Learned estimates of DFT results for real and hypothetical materials (not first-principles results).

We ran ML-r2SCAN with hybrid band edges on Al2Hf2O7 on WSe2 monolayer (remark: a learned potential made the glass; this method failed a lab check) and found that its band offset CBM(insulator) − CBM(semiconductor) is 1.57 eV.
When amorphous Np0.7Ba0.3O2.05 on GaN is calculated with ML-r2SCAN with hybrid band edges (remark: a learned potential made the glass; this method failed a lab check), the band offset CBM(insulator) − CBM(semiconductor) is 1.22 eV.